Rough figures, taken from calculations and perturbed at random.

For the band offset VBM(ZrNBr) − VBM(PbI2) of PbI2/ZrNBr bilayer (remark: this method failed a lab check: barrier for holes), approximate r²SCAN+rVV10 with HSE06 band edges yields -0.36 eV.
The approximate r²SCAN+rVV10 with HSE06 band edges prediction for the band offset VBM(SnS2) − VBM(PbO) of PbO/SnS2 bilayer (remark: unreliable, as it has next to no gap; this method failed a lab check: barrier for holes) is -1.34 eV.
If approximate r²SCAN+rVV10 with HSE06 band edges is used for MoS2 on MoSi2N4 (remark: this method failed a lab check: barrier for holes), the resulting band offset VBM(MoSi2N4) − VBM(MoS2) is about 0.3 eV.
For SnS2/ZrNCl bilayer (remark: this method failed a lab check: barrier for holes), the approximate r²SCAN+rVV10 with HSE06 band edges band offset VBM(ZrNCl) − VBM(SnS2) is -0.3 eV.
Here the band offset VBM(WSeS) − VBM(PdSe2) for PdSe2/WSeS bilayer (remark: this method failed a lab check: barrier for holes) is given by approximate r²SCAN+rVV10 with HSE06 band edges as about 0.28 eV.
For W0.75Mo0.25Se2/ZrS2 bilayer (remark: this method failed a lab check: barrier for holes), the approximate r²SCAN+rVV10 with HSE06 band edges band offset VBM(ZrS2) − VBM(Mo0.25W0.75Se2) is -1.4 eV.
For a system consisting of SnS2/TiNBr bilayer (remark: this method failed a lab check: barrier for holes), the approximate r²SCAN+rVV10 with HSE06 band edges band offset VBM(TiNBr) − VBM(SnS2) is 0.4 eV.
We consider W0.25Mo0.75S2/MoSe2 bilayer (remark: this method failed a lab check: barrier for holes), for which the approximate r²SCAN+rVV10 with HSE06 band edges band offset VBM(MoSe2) − VBM(Mo0.75W0.25S2) is 0.3 eV.
The approximate r²SCAN+rVV10 with HSE06 band edges data give the band offset VBM(WS2) − VBM(Ca(OH)2) for Ca(OH)2/WS2 bilayer (remark: this method failed a lab check: barrier for holes) as 1.00 eV.
This section concerns SnSe2/GeI2 bilayer (remark: this method failed a lab check: barrier for holes), whose band offset VBM(GeI2) − VBM(SnSe2) in approximate r²SCAN+rVV10 with HSE06 band edges is about 0.4 eV.
Approximate r²SCAN+rVV10 with HSE06 band edges predicts the band offset VBM(HfSe2) − VBM(MoTeSe) for MoTeSe/HfSe2 bilayer (remark: this method failed a lab check: barrier for holes) to be about -0.3 eV.
With exchange and correlation described by approximate r²SCAN+rVV10 with HSE06 band edges, the band offset VBM(PtSe2) − VBM(ZrSeS) for ZrSeS/PtSe2 bilayer (remark: this method failed a lab check: barrier for holes) is about 0.6 eV.
The approximate r²SCAN+rVV10 with HSE06 band edges functional places the band offset VBM(TeO2) − VBM(WSSe) for WSSe/TeO2 bilayer (remark: this method failed a lab check: barrier for holes) at about -1.38 eV.
We report the approximate r²SCAN+rVV10 with HSE06 band edges band offset VBM(ZrNCl) − VBM(SnS2) for SnS2/ZrNCl bilayer (remark: this method failed a lab check: barrier for holes) as about -0.47 eV.
For the band offset VBM(PtSeTe) − VBM(PbO) of PbO on PtSeTe (remark: this method failed a lab check: barrier for holes), approximate r²SCAN+rVV10 with HSE06 band edges yields about 0.58 eV.
Modelling WSSe/W0.5Mo0.5S2 bilayer (remark: this method failed a lab check: barrier for holes) with approximate r²SCAN+rVV10 with HSE06 band edges, one finds that the band offset VBM(Mo0.5W0.5S2) − VBM(WSSe) is -0.8 eV.
